Crystal & Method & Remark & Formation energy [eV/atom] \\
\hline
amorphous Sb$_{46}$W$_{10}$Zn$_{27}$Se$_{17}$ & ML-r²SCAN+rVV10 & a learned potential made the glass & -0.04 \\
amorphous Si33Ge16Te51 & ML-r²SCAN+rVV10 & a learned potential made the glass & 0.06 \\